Estimated by a model fitted to DFT

ferroelectric orthorhombic hafnium(IV) oxide, $\mathrm{Re_{Hf}}$-$\mathrm{Fe_{i}}$ by ML-HSE (remark: shallow levels aren't counted) => (−5/−7) CTL above the VBM 5.92 eV
beta-carborundum, $\mathrm{O_{C}}$-$\mathrm{K_{i}}$ by ML-HSE => binding energy of the complex for neutral pair from neutral constituents (positive means attraction) -0.02 eV
trigonal lanthanum sesquioxide in P$\bar{3}$m1, vacancy-assisted diffusion of substitutional P on La sites, hexagonal, singly negative by ML-predicted HSE => migration barrier 2.35 eV
gallium mononitride, $\mathrm{Cl_{N}}$-$\mathrm{Ta_{Ga}}$ by estimated HSE (remark: shallow levels aren't counted) => (+1/0) CTL below the CBM 0.2 eV
α-quartz silicon(IV) oxide, $\mathrm{Te_{O}}$-$\mathrm{O_{i}}$ by estimated HSE (remark: shallow levels aren't counted) => (+1/0) CTL above the VBM 2.45 eV
wurtzite ZnO in P63mc, Mn on Zn's site next to Sn on Zn's site by ML-HSE (remark: shallow levels aren't counted) => (+3/+2) CTL above the VBM 0.06 eV
monoclinic ordered Hf$_{0.5}$Zr$_{0.5}$O$_{2}$ in Pc, $\mathrm{Al_{Hf}}$-$\mathrm{Va_{O}}$, ordered alloy structure by ML-estimated HSE => binding energy of the complex for ($\mathrm{Al_{Hf}}$-$\mathrm{Va_{O}}$)$^{+1}$ from $\mathrm{Al_{Hf}}^{-1}$ + $\mathrm{Va_{O}}^{+2}$ (positive means attraction) 1.21 eV
aluminium nitride, $\mathrm{He_{i}}$ migration, doubly positive by estimated r²SCAN => migration barrier 1.85 eV
gallium monophosphide, $\mathrm{In_{Ga}}$-$\mathrm{S_{P}}$ by surrogate HSE => binding energy of the complex for Fermi level in the middle of the gap (positive means attraction) 0.1 eV
cubic Sc2O3 in Ia-3, La on Sc's site next to Re on Sc's site by ML-predicted HSE (remark: shallow levels aren't counted) => (−2/−3) CTL above the VBM 5.67 eV
β-Si3N4 in P63/m, Ca on Si's site next to interstitial O by ML-HSE => binding energy of the complex for ($\mathrm{Ca_{Si}}$-$\mathrm{O_{i}}$)$^{-4}$ from $\mathrm{Ca_{Si}}^{-2}$ + $\mathrm{O_{i}}^{-2}$ (positive means attraction) -1.07 eV
monoclinic gallium sesquioxide, $\mathrm{Al_{Ga}}$-$\mathrm{N_{O}}$ by estimated HSE (remark: shallow levels aren't counted) => (+5/+4) CTL below the CBM 3.92 eV
monoclinic ZrO2 in P21/c, C on O's site next to interstitial vanadium (V, which isn't a vacancy) by estimated HSE (remark: shallow levels aren't counted) => (+3/+1) CTL above the VBM 2.35 eV
bixbyite diindium trioxide, $\mathrm{Na_{In}}$-$\mathrm{Va_{In}}$ by surrogate HSE (remark: shallow levels aren't counted) => (−1/−2) CTL above the VBM 1.72 eV
magnesium monoxide, $\mathrm{Sn_{Mg}}$-$\mathrm{Be_{i}}$ by ML-predicted HSE (remark: shallow levels aren't counted) => (+2/0) CTL below the CBM 1.43 eV
rutile (titanium(IV) oxide), $\mathrm{Cl_{O}}$-$\mathrm{Si_{O}}$ by estimated HSE (remark: shallow levels aren't counted) => (+7/+5) CTL above the VBM 1.92 eV